Surrogate-model predictions for real and hypothetical materials (not calculations)

RhHoGe₂ [Cmcm, No. 63] was studied in ML-r2SCAN meta-GGA, where its (ρλ)_max (worst transport axis) equals 34.6 ×10⁻¹⁶ Ω m². Within ML-r2SCAN meta-GGA, Y₂NiPPdRu [Fdd2, No. 43] is found to have a (ρλ)_max (worst transport axis) of 36.5 ×10⁻¹⁶ Ω m².